# Values estimated by a neural network for known or invented materials (not calculations)

Task: estimate the ML-r²SCAN result for the BeSn/amorphous zirconia interface (remark: a learned potential made the glass; this method failed a lab check).
Answer: effective work function 3.78 eV

Q: What does ML-r2SCAN+rVV10 give for P2H7C11N2O7 [Ccce, orthorhombic]?
A: The estimated band gap is 2.45 eV.